At the ML-r2SCAN level, Ca4Cu3Zn2Bi5 (Pca21) shows a heat of formation of -0.52 eV per atom.